Machine-learning estimates, not calculations

With surrogate r²SCAN+rVV10, we obtain for CaCu5-type YCo5(11-21) deposited on rhombohedral KErTe2(10-14) (remark: this method failed a lab check: work of separation) a work of separation per unit area of 1.71 J/m2. With surrogate r²SCAN+rVV10, we obtain for trigonal Ni2In3(10-10) deposited on hexagonal Pt2Ge(10-10) a work of separation per unit area of 2.8 J/m2. With surrogate r²SCAN+rVV10, we obtain for cubic Mg2Sn(111) deposited on InSe(0001) [P-6m2] a work of separation per unit area of 0.41 J/m2. Calculations on cubic HoTl(111) deposited on trigonal BaMg2P2(0001) with surrogate r²SCAN+rVV10 (remark: this method failed a lab check: work of separation) yield a work of separation per unit area of 1.37 J/m2. Calculations on P63/mmc NbSe2(0001) on P63/mmc MoTe2(0001) with surrogate r²SCAN+rVV10 (remark: this method failed a lab check: work of separation) yield a work of separation per unit area of 0.42 J/m2. Calculations on Fe(110) on Si-ended V3Si(111) (A15 structure) with surrogate r²SCAN+rVV10 (remark: this method has passed no lab check, and failed one on pairs that react) yield an interface separation energy of 4.25 J/m2. With surrogate r²SCAN+rVV10, we obtain for monoclinic Pt3Si(110) deposited on monoclinic TaON(100) (remark: this method failed a lab check: work of separation) a work of separation per unit area of 1.5 J/m2. With surrogate r²SCAN+rVV10, we obtain for P63/mcm Hf5Si3(10-10) on F-43m YNiSb(110) (remark: this method failed a lab check: work of separation) a work of separation per unit area of 2.88 J/m2. Calculations on P-3m1 Ta2C(10-10) on P3121 Se(10-10) with surrogate r²SCAN+rVV10 (remark: this method failed a lab check: work of separation) yield a work of separation per unit area of 5.05 J/m2. Calculations on cubic Laves phase PrPt2(100) deposited on scheelite-type HfGeO4(001) with surrogate r²SCAN+rVV10 (remark: this method failed a lab check: work of separation) yield a work of separation per unit area of 1.81 J/m2. Calculations on Mg(0001) on ZnO(11−20) (wurtzite structure) with surrogate r²SCAN+rVV10 (remark: this method failed a lab check: a work of adhesion's change between two substrates) yield an interface separation energy of 1.42 J/m2. Calculations on β-Mo2N(001) deposited on hexagonal Ho(0001) with surrogate r²SCAN+rVV10 yield a work of separation per unit area of 3.49 J/m2. Calculations on P4/mbm Hf3Si2(100) on P21/c La2SiO5(100) with surrogate r²SCAN+rVV10 (remark: this method failed a lab check: work of separation) yield a work of separation per unit area of 1.71 J/m2. With surrogate r²SCAN+rVV10, we obtain for TiSi2(001) [Fddd] deposited on pyrite-type PdSb2(111) a work of separation per unit area of 2.8 J/m2. Calculations on rhombohedral Ni3S2(10-11) deposited on tetragonal CuAl2(110) with surrogate r²SCAN+rVV10 yield a work of separation per unit area of 1.8 J/m2. Calculations on P4/nmm LaOBr(001) on I-4 ZnAl2Te4(100) with surrogate r²SCAN+rVV10 yield a work of separation per unit area of 0.15 J/m2.